Neural-network predictions for materials that may not exist

We ran ML-r2SCAN+rVV10 on Se5H4ClNO3S [P2_1/c, monoclinic] and found that its distance to the next conduction band is 0.0 eV.
We ran ML-r²SCAN on Ba2NdNbS6 [Fm-3m, cubic] and found that its distance to the next conduction band is 0.2 eV.
When TlCoPbF7 [P-1, triclinic] is calculated with ML-r²SCAN, the distance to the next conduction band is 0.5 eV.
We ran ML-r2SCAN+rVV10 on SnICl [Pnma, orthorhombic] and found that its distance to the next conduction band is 0.0 eV.
When olivine-type Mg2SnSe4 is calculated with ML-r2SCAN+rVV10, the distance to the next conduction band is 0.1 eV.
When SrAl2Ge2O8 [C2/c] is calculated with ML-r²SCAN, the distance to the next conduction band is 1.4 eV.
We ran ML-r2SCAN+rVV10 on K5OICl2 [Immm, orthorhombic] and found that its distance to the next conduction band is 1.4 eV.
We ran ML-r²SCAN on Cu3HfSe4 [P-43m, cubic] and found that its distance to the next conduction band is 1.5 eV.
When Sr2ScGaS5 [Cmc2_1, orthorhombic] is calculated with ML-r²SCAN, the distance to the next conduction band is 0.2 eV.
We ran ML-r2SCAN+rVV10 on Cu2ReCl6 [P321, trigonal] and found that its distance to the next conduction band is 0.0 eV.
We ran ML-r²SCAN on C18H30N4S2 [P-1, triclinic] and found that its distance to the next conduction band is 0.2 eV.
We ran ML-r²SCAN on CuAs2 [I4_122, tetragonal] and found that its distance to the next conduction band is 0.7 eV.